Crystal  Space group  Functional  Hole effective mass m<sub>p</sub>* [mₑ]
Ge<sub>2</sub>SbAsS<sub>7</sub>  #13  ML-r2SCAN  1.6
NpCu<sub>2</sub>HfO<sub>2</sub>S<sub>2</sub>  #99  ML-r2SCAN  5
BiNa<sub>2</sub>RbF<sub>6</sub>  #146  ML-r2SCAN  17
Li2CeBr6  P-31m  ML-r2SCAN+rVV10  2.4
NbSmRa<sub>2</sub>O<sub>6</sub>  #225  ML-r2SCAN  2.4
SnC5ONH4SeBr  P-1  ML-r2SCAN+rVV10  2.4
ReSn16Ca7O32  P42/mmc, No. 131  ML-r2SCAN  13
Ge<sub>17</sub>As<sub>16</sub>O<sub>3</sub>S  #2  ML-r2SCAN+rVV10  0.8
Cu<sub>3</sub>CdRb<sub>3</sub>H<sub>4</sub>F<sub>22</sub>  #43  ML-r2SCAN+rVV10  20
Si<sub>2</sub>BiCl<sub>3</sub>O<sub>4</sub>  #4  ML-r2SCAN  5
BaCdSe2  Pmc21  ML-r2SCAN+rVV10  1.0
Np<sub>2</sub>OCl<sub>8</sub>  #12  ML-r2SCAN+rVV10  8
ZnHfS<sub>3</sub>O<sub>12</sub>  #161  ML-r2SCAN  8
YAtCl<sub>2</sub>  #12  ML-r2SCAN+rVV10  1.5
CdMgCaCl<sub>6</sub>  #163  ML-r2SCAN+rVV10  4
ReLiO<sub>4</sub>  #141  ML-r2SCAN  5
PbCaTeO<sub>6</sub>  #123  ML-r2SCAN  2.9
Rb2KAlP2  Ibam  ML-r2SCAN+rVV10  1.5
SnH<sub>9</sub>C<sub>3</sub>S<sub>2</sub>O<sub>3</sub>  #77  ML-r2SCAN+rVV10  7
PdTlSbO<sub>6</sub>  #163  ML-r2SCAN  3
Nb<sub>2</sub>CaCu<sub>2</sub>O<sub>8</sub>  #14  ML-r2SCAN  10
AlRb<sub>3</sub>P<sub>2</sub>  #72  ML-r2SCAN+rVV10  1.4
MgSbSe2Br  Pnma  ML-r2SCAN+rVV10  1.3
Li<sub>4</sub>P<sub>2</sub>Se<sub>6</sub>  #12  ML-r2SCAN+rVV10  1.0